Calculated results with some random noise added

compound; symmetry; case; functional; remark; result
wurtzite BeO; -; Na on the Be site paired with a Be vacancy [-3]; approximate r2SCAN; The guest and the vacancy have formal charges of one sign, so they may repel, and be kept together only by the definition; migration barrier (within the (0 0 1) plane) 2.55 eV
HfSiO4; -; F_O-V_O pair, q = +3, zircon-type; approximate r2SCAN; "The guest and the vacancy have formal charges of one sign, so they may repel, and be kept together only by the definition; The r2SCAN search in 324 sites also met a path whose top is at only about 1.7 eV"; activation energy for migration (in all three dimensions) 2.6 eV
Hf0.5Zr0.5O2 in hafnia's polar orthorhombic form, with Hf and Zr in alternate (001) planes; -; magnesium on the hafnium site paired with a Sr_Hf substitution; approximate HSE06; -; binding energy at E_F = mid-gap -0.38 eV
bixbyite Sc2O3; -; N at a site normally held by O directly beside an empty O lattice site; approximate HSE06; N_O–v_O(+6) may not be converged; charge-conserving binding energy for N_O(+4) + v_O(+2) → N_O–v_O(+6) -1.7 eV
YOF; -; substitutional Be on the Y sublattice diffusing with a Y vacancy with charge -4, rhombohedral; approximate r2SCAN; "The guest and the vacancy have formal charges of one sign, so they may repel, and be kept together only by the definition; The lowest form's or the saddle's largest moves, in the smaller cell and then in HSE06, add up to over 0.8 Å, so HSE06's value is less sure"; migration barrier (within the (0 0 1) plane) 2.51 eV
bulk 2H-MoS2; -; complex of selenium on the sulfur site and interstitial hydrogen; approximate HSE06; -; binding energy for Se_S(0) + H_i(0) → Se_S–H_i(0) 0.18 eV
monoclinic ZrO2; P21/c; Sc_Zr-V_O complex; approximate HSE06; -; binding energy (positive if they attract) (Sc_Zr(-1) + v_O(+2) → Sc_Zr–v_O(+1)) 0.99 eV
monoclinic HfO2; P21/c; Sn_Hf-Y_Hf pair; approximate HSE06; -; complex binding energy with E_F at the conduction band's bottom -0.13 eV
GaP; F-43m; carbon migration by the interstitial mechanism, zinc-blende, charge +2; approximate r2SCAN; -; migration enthalpy (in all three dimensions) 0.74 eV
wurtzite ZnO; P63mc; In in place of one Zn atom beside Ag on the Zn site; approximate HSE06; -; location of ε(+1/0) above the valence band edge 1.17 eV
4H-SiC; P63mc; Sc at a site normally held by Si as a nearest neighbour of an extra C atom between lattice sites; approximate HSE06; -; binding energy for all-neutral constituents 2.07 eV
BN; -; Mg_int [+2], zinc-blende; approximate r2SCAN; -; migration energy (in all three dimensions) 1.32 eV
sapphire (Al2O3); -; first-neighbour pair formed by the H interstitial and a single Cl atom replacing O; approximate HSE06; -; binding energy, neutral complex from neutral partners 4.78 eV
wurtzite AlN; P63mc; C-on-N substitution immediately neighbouring Zn at a site normally held by Al; approximate HSE06; -; binding energy (positive if they attract) (C_N(0) + Zn_Al(0) → C_N–Zn_Al(0)) 1.3 eV
hexagonal La2O3; -; silicon on the lanthanum site beside aluminum at a lanthanum site; approximate HSE06; -; binding energy evaluated at the conduction band's bottom -0.14 eV
ZnTe; F-43m; +1 state of K_int, zinc-blende; approximate r2SCAN; The lowest form's or the saddle's largest moves, in the smaller cell and then in HSE06, add up to over 0.8 Å, so HSE06's value is less sure; kinetic barrier to long-range diffusion (in all three dimensions) 1.28 eV
β-Si3N4; -; Al at a Si site paired with substitutional O on the N sublattice; approximate HSE06; the host may rearrange around Al_Si–O_N(-2); transition level below conduction band (0/-2) 1.03 eV
diamond cubic Si; Fd-3m; Zn on Si's site next to interstitial Fe; approximate HSE06; at or just beyond a band edge in HSE06; (+1/0) level measured from the valence band maximum -0.62 eV
GaSb; -; Ta_int in the +2 charge state, zinc-blende, unpaired electrons: 3; approximate r2SCAN; "The search reached its limit of time before it had tried every likely hop, so a lower path is likelier than usual; The lowest form's or the saddle's largest moves, in the smaller cell and then in HSE06, add up to over 0.8 Å, so HSE06's value is less sure"; kinetic barrier to long-range diffusion (in all three dimensions) 1.75 eV
SrTiO3; -; Ca atom at an interstitial site with charge +2, tetragonal; approximate r2SCAN; -; diffusion barrier (in all three dimensions) 1.51 eV
rock-salt MgO; -; H interstitial and the H interstitial side by side; approximate HSE06; -; 0/-2 thermodynamic level (from VBM) 5.86 eV
C-type Y2O3; -; Si_Y substitution; approximate HSE06; some electrons of Si_Y(-2) may be the host's own; -1/-2 thermodynamic level (from VBM) 5.45 eV
WSe2; P63/mmc; silicon migration by the interstitial mechanism, bulk 2H, charge 0; approximate r2SCAN; -; migration barrier (within the (0 0 1) plane) 1.45 eV
bixbyite In2O3; -; 1NN complex of substitutional Zr on the In site with Zr on the In sublattice; approximate HSE06; -; E_B (neutral) -0.07 eV
hexagonal GaN; -; As on the N site paired with Ge substituting for Ga; approximate HSE06; -; equilibrium binding energy at mid-gap 0.15 eV
cubic diamond (C); -; Al on C's site; approximate HSE06; -; transition level for +1/0 relative to the VBM 0.18 eV
GeO2; -; +2 state of mobile interstitial Cu, rutile, unpaired electrons: 1; approximate r2SCAN; -; migration barrier (along [0 0 1]) 0.54 eV
α-quartz SiO2; -; boron in place of one silicon atom beside an aluminum atom occupying a silicon site; approximate HSE06; -; binding energy (positive if they attract) (Al_Si(-1) + B_Si(0) → Al_Si–B_Si(-1)) 0.66 eV
beta-Ga2O3; -; Be_Ga-Ga_i complex; approximate HSE06; Be_Ga–Ga_i(+2) has rearranged away from the named sites; binding energy with pair and constituents neutral 5.11 eV
ZnSe; F-43m; Ga migration by the vacancy mechanism, zinc-blende, on Zn's site, paired with a vacancy of Zn, charge -1; approximate HSE06; -; migration barrier (in all three dimensions) 1.95 eV
zinc-blende InP; -; complex of P in place of one In atom and Zn in place of one In atom; approximate HSE06; -; energy of the +1/0 transition above the valence band top 1.71 eV
litharge-type SnO; -; nearest-neighbor pair of a hydrogen interstitial and substitutional sodium on the tin sublattice; approximate HSE06; at or just beyond a band edge in HSE06; 0/-2 transition level relative to the CBM (downward) -0.1 eV